A fitted model's guesses for materials that may not exist (not calculations).

ML-r2SCAN+rVV10 run on rhombohedral AsSb2Te4(01-12) slab (R-3m, rhombohedral) finished: tensile surface stress averaged over directions = 0.3 N/m